Learned estimates of DFT results (not simulated directly).

Ru1 Sc6 (No. 63), v$_\text{Ru}^{0}$ center, at the Ru-rich extreme
functional: ML-r2SCAN meta-GGA
formation energy: 2.72 eV

F10 Hf1 Sr3 (No. 63), v$_\text{F}^{0}$ center, at the F-rich extreme
functional: ML-r2SCAN meta-GGA
formation energy: 6.50 eV

N3 Sr3 Y1 (No. 176), v$_\text{N}^{0}$ center, at the N-rich extreme
functional: ML-r2SCAN meta-GGA
formation energy: 2.04 eV

Ag3 Bi1 Cd2 O6 (No. 12), v$_\text{O}^{0}$ center, at the O-rich extreme
functional: ML-r2SCAN meta-GGA
formation energy: 1.76 eV